Calculated results with some random noise added

formula; system; method; (+/0) level relative to the valence band maximum [eV]
zincblende GaAs; antisite arsenic on the gallium sublattice paired with tellurium substituting for arsenic (As_Ga–Te_As); approximate DFT-HSE06; 1.34